Surrogate-model predictions for materials that may not exist:

glassy Ge0.29Te0.07Se0.38S0.26 was studied in ML-r2SCAN+D3 (remark: a learned potential made the glass), where its predicted gap without tail states equals 1.79 eV.
Within ML-DFT-r2SCAN, glassy La0.41Si0.4Y0.19O1.7 (remark: a learned potential made the glass) is found to have a predicted gap with tail states of 4.49 eV.
Within ML-DFT-r2SCAN, amorphous Si92Ti8 oxynitride with 12% N (remark: a learned potential made the glass) is found to have a predicted gap with tail states of 2.58 eV.
Within ML-DFT-HSE06, glassy Ga0.17Ge0.23Sb0.06Te0.39Se0.15 (remark: a learned potential made the glass) is found to have a predicted gap without tail states of 1.54 eV.
glassy Al0.37Ta0.35Si0.28O1.99 was studied in ML-DFT-r2SCAN (remark: a learned potential made the glass), where its predicted gap with tail states equals 3.76 eV.
Within ML-DFT-r2SCAN, glassy SnTaLaOxNy (Sn:Ta:La = 45:44:11, O:N = 80:20) (remark: a learned potential made the glass) is found to have a predicted gap with tail states of 2.66 eV.
Within ML-DFT-HSE06, glassy Ge0.58Y0.27Sr0.15O1.715 (remark: a learned potential made the glass) is found to have a predicted gap with tail states of 4.81 eV.
glassy Ga0.49Te0.51 was studied in ML-r2SCAN+D3 (remark: a learned potential made the glass), where its predicted gap without tail states equals 1.50 eV.
Within ML-DFT-HSE06, glassy As0.2Te0.55Se0.25 (remark: a learned potential made the glass) is found to have a predicted gap without tail states of 1.41 eV.
glassy Ga0.04Si0.09Te0.34Se0.53 was studied in ML-DFT-HSE06 (remark: a learned potential made the glass), where its predicted gap without tail states equals 1.65 eV.
amorphous Si92Ta8 oxynitride with 12% N was studied in ML-DFT-r2SCAN (remark: a learned potential made the glass), where its predicted gap with tail states equals 3.09 eV.
Within ML-r2SCAN+D3, glassy Ga0.19Ge0.43S0.38 (remark: a learned potential made the glass) is found to have a predicted gap without tail states of 1.53 eV.
Within ML-DFT-HSE06, glassy AlSiSrOxNy (Al:Si:Sr = 54:41:5, O:N = 77:23) (remark: a learned potential made the glass) is found to have a predicted gap with tail states of 4.44 eV.
Within ML-r2SCAN+D3, glassy Ge0.2As0.12Te0.46S0.22 (remark: a learned potential made the glass) is found to have a predicted gap without tail states of 1.19 eV.
glassy Y0.52Sr0.32Si0.16O1.42 was studied in ML-DFT-HSE06 (remark: a learned potential made the glass), where its predicted gap with tail states equals 4.79 eV.
Within ML-DFT-r2SCAN, glassy LaSiAlOxNy (La:Si:Al = 50:28:22, O:N = 60:40) (remark: a learned potential made the glass) is found to have a predicted gap with tail states of 2.84 eV.
glassy Ta0.65Si0.29Ti0.06O2.325 was studied in ML-DFT-r2SCAN (remark: a learned potential made the glass), where its predicted gap with tail states equals 3.64 eV.
Within ML-DFT-HSE06, glassy Mg0.61Al0.24Ti0.1Si0.05O1.27 (remark: a learned potential made the glass) is found to have a predicted gap with tail states of 4.66 eV.
amorphous Si62La38 oxide was studied in ML-DFT-HSE06 (remark: a learned potential made the glass), where its predicted gap with tail states equals 5.80 eV.
glassy Si0.05Sb0.07Te0.66S0.22 was studied in ML-r2SCAN+D3 (remark: a learned potential made the glass), where its predicted gap without tail states equals 1.03 eV.
amorphous Si51Al28Sr21 oxide was studied in ML-DFT-HSE06 (remark: a learned potential made the glass), where its predicted gap with tail states equals 5.49 eV.
glassy SiSrAlOxNy (Si:Sr:Al = 57:30:13, O:N = 79:21) was studied in ML-DFT-r2SCAN (remark: a learned potential made the glass), where its predicted gap with tail states equals 3.48 eV.
glassy Si$_{0.81}$Ti$_{0.11}$Mg$_{0.08}$O$_{x}$ was studied in ML-DFT-r2SCAN (remark: a learned potential made the glass), where its predicted gap with tail states equals 3.26 eV.
glassy Si0.05Se0.95 was studied in ML-DFT-HSE06 (remark: a learned potential made the glass), where its predicted gap without tail states equals 2.30 eV.